formula	space group	theory	mean electron mass [electron masses]
K2BiIO6	P2_1/c	ML-DFT (r2SCAN)	0.47
Fe(C3H6O)2(SCSi)2	P-1	ML-r²SCAN+rVV10	14.4
C16H23S3O5	P1	ML-r²SCAN+rVV10	12.6
BeNpO4	Cmmm	ML-DFT (r2SCAN)	3.1
CaLaTi2O6 (calcium lanthanum titanium oxide)	Pc	ML-r²SCAN+U	1.36
Y4Co3FeO12 (yttrium cobalt iron oxide)	P-1	ML-r²SCAN+U	3.3
RbLiNpCl6 (rubidium lithium neptunium chloride)	P-1	ML-r²SCAN+rVV10	29
Na3CaSc3W6O25	P1	ML-DFT (r2SCAN)	4.4
Cr10H14N3KO5S	P-1	ML-r²SCAN+rVV10	7.5
C22H34O4	P1	ML-r²SCAN+rVV10	7.6
Zr2Ir2BiSb (zirconium iridium bismuth antimonide)	P-1	ML-DFT (r2SCAN)	0.40
Sc2GaFeO6 (scandium gallium iron oxide)	P4mm	ML-r²SCAN+U	10.3